Formula; Space group; Theory; Remark; Maximum zone-center phonon frequency (no LO-TO splitting) [cm-1]
PaOTeBr; R3m; ML-r2SCAN+rVV10; without LO-TO splitting; 438
monoclinic InZrF5; P21/c; ML-DFT-r2SCAN; without LO-TO splitting; 595
monoclinic LiTlWO2; Cm; ML-r2SCAN+rVV10; without LO-TO splitting; 755
hexagonal LiTcO4·3H2O; P63mc; ML-r2SCAN+rVV10; without LO-TO splitting; 3659
monoclinic Ca2Co(OH)6; P21/c; ML-r2SCAN+U; without LO-TO splitting; 3775
SmGd7Y8O24; Pnma; ML-DFT-r2SCAN; without LO-TO splitting; 646
tetragonal NaLi3(NH2)4; I-4; ML-DFT-r2SCAN; without LO-TO splitting; 3552
monoclinic Li2CaUCoF11; Cc; ML-PBEsol+U; without LO-TO splitting; 565